Neural-network predictions for materials that may not exist:

BaHf0.25Ge0.75O3/YGa0.25Lu0.75O3 heterojunction on AgTaO3(001) by an ML model of a dielectric-dependent hybrid with spin–orbit coupling (remark: this method failed a lab check) -> E_c(second layer) - E_c(first layer) 2.88 eV
Ca0.5Pb0.5HfO3/SrSnO3 heterojunction on Ca0.5Pb0.5HfO3(001) by an ML model of a dielectric-dependent hybrid with spin–orbit coupling (remark: this method failed a lab check) -> E_c(second layer) - E_c(first layer) -1.79 eV
β-Ga2O3/β-Al0.5In0.5GaO3 heterojunction on β-Al0.5In0.5GaO3(−201) by an ML model of a dielectric-dependent hybrid with spin–orbit coupling (remark: this method failed a lab check) -> E_c(second layer) - E_c(first layer) 0.28 eV
PbHf0.5Ge0.5O3/PbZr0.25Ti0.75O3 heterojunction on SrTiO3(001) by an ML model of a dielectric-dependent hybrid with spin–orbit coupling (remark: this method failed a lab check) -> E_c(second layer) - E_c(first layer) -0.49 eV
CaZrO3/AgNb0.25Sb0.75O3 heterojunction on SrTiO3(001) by an ML model of a dielectric-dependent hybrid with spin–orbit coupling (remark: this method failed a lab check) -> E_c(second layer) - E_c(first layer) -3.22 eV
Ba0.5Sr0.5Hf0.5Ti0.5O3/KTaO3 heterojunction on SrTiO3(001) by an ML model of a dielectric-dependent hybrid with spin–orbit coupling (remark: this method failed a lab check) -> E_c(second layer) - E_c(first layer) -0.77 eV
KNb0.25Sb0.75O3/Sr0.5Pb0.5Hf0.5Ti0.5O3 on Ba0.5Ca0.5TiO3(001) by an ML model of a dielectric-dependent hybrid with spin–orbit coupling (remark: this method failed a lab check) -> E_c(second layer) - E_c(first layer) 1.67 eV
SrSnO3/BaTi0.75Ge0.25O3 on AgTaO3(001) by an ML model of a dielectric-dependent hybrid with spin–orbit coupling (remark: this method failed a lab check) -> E_c(second layer) - E_c(first layer) -0.36 eV
β-In0.25Ga1.75O3/β-Al1.25Ga0.75O3 heterojunction on β-Al0.25In0.25Ga1.5O3(010) by an ML model of a dielectric-dependent hybrid with spin–orbit coupling (remark: this method failed a lab check) -> E_c(second layer) - E_c(first layer) 1.45 eV
CaZr0.75Hf0.25O3/K0.5Na0.5TaO3 heterojunction on GdScO3(001) by an ML model of a dielectric-dependent hybrid with spin–orbit coupling (remark: this method failed a lab check) -> E_c(second layer) - E_c(first layer) -2.12 eV
SrSnO3/Y0.5Bi0.5GaO3 heterojunction on SrSnO3(001) by an ML model of a dielectric-dependent hybrid with spin–orbit coupling (remark: this method failed a lab check) -> E_c(second layer) - E_c(first layer) 1.32 eV
Ca0.5Pb0.5HfO3/K0.5Na0.5TaO3 heterojunction on Ba0.5Pb0.5Zr0.5Ge0.5O3(001) by an ML model of a dielectric-dependent hybrid with spin–orbit coupling (remark: this method failed a lab check) -> E_c(second layer) - E_c(first layer) -1.62 eV
β-Al0.75Ga1.25O3/β-Al0.5In0.5GaO3 on β-In0.25Ga1.75O3(−201) by an ML model of a dielectric-dependent hybrid with spin–orbit coupling (remark: this method failed a lab check) -> E_c(second layer) - E_c(first layer) -0.36 eV
β-Al0.5In0.5GaO3/β-Al0.25Ga1.75O3 on β-Al1.25In0.5Ga0.25O3(001) by an ML model of a dielectric-dependent hybrid with spin–orbit coupling (remark: this method failed a lab check) -> E_c(second layer) - E_c(first layer) 0.19 eV
β-AlIn0.25Ga0.75O3/β-Ga2O3 heterojunction on β-Al0.25Ga1.75O3(010) by an ML model of a dielectric-dependent hybrid with spin–orbit coupling (remark: this method failed a lab check) -> E_c(second layer) - E_c(first layer) -0.62 eV
β-Al0.25In0.25Ga1.5O3/β-In0.25Ga1.75O3 heterojunction on β-Al0.25Ga1.75O3(010) by an ML model of a dielectric-dependent hybrid with spin–orbit coupling (remark: this method failed a lab check) -> E_c(second layer) - E_c(first layer) -0.23 eV
β-Al1.5In0.25Ga0.25O3/β-AlIn0.25Ga0.75O3 heterojunction on β-Al0.25Ga1.75O3(010) by an ML model of a dielectric-dependent hybrid with spin–orbit coupling (remark: this method failed a lab check) -> E_c(second layer) - E_c(first layer) -0.36 eV
KTaO3/SrHf0.25Ti0.75O3 heterojunction on SrHf0.25Ti0.75O3(001) by an ML model of a dielectric-dependent hybrid with spin–orbit coupling (remark: this method failed a lab check) -> E_c(second layer) - E_c(first layer) 0.11 eV
Sr0.5Pb0.5HfO3/BaSnO3 heterojunction on BaTiO3(001) by an ML model of a dielectric-dependent hybrid with spin–orbit coupling (remark: this method failed a lab check) -> E_c(second layer) - E_c(first layer) -1.90 eV
La0.5Bi0.5AlO3/LaScO3 heterojunction on BaHf0.25Ge0.75O3(001) by an ML model of a dielectric-dependent hybrid with spin–orbit coupling (remark: this method failed a lab check) -> E_c(second layer) - E_c(first layer) 1.77 eV
Sr0.5Pb0.5TiO3/K0.5Ag0.5TaO3 on Ba0.5Sr0.5TiO3(001) by an ML model of a dielectric-dependent hybrid with spin–orbit coupling (remark: this method failed a lab check) -> E_c(second layer) - E_c(first layer) 0.11 eV
BaTiO3/PbHfO3 heterojunction on SrTiO3(001) by an ML model of a dielectric-dependent hybrid with spin–orbit coupling (remark: this method failed a lab check) -> E_c(second layer) - E_c(first layer) 0.35 eV
CaSnO3/LaSc0.5In0.5O3 heterojunction on LaInO3(001) by an ML model of a dielectric-dependent hybrid with spin–orbit coupling (remark: this method failed a lab check) -> E_c(second layer) - E_c(first layer) 2.69 eV
Sr0.5Ca0.5Zr0.25Ti0.75O3/LaScO3 on Ba0.5Sr0.5HfO3(001) by an ML model of a dielectric-dependent hybrid with spin–orbit coupling (remark: this method failed a lab check) -> E_c(second layer) - E_c(first layer) 2.35 eV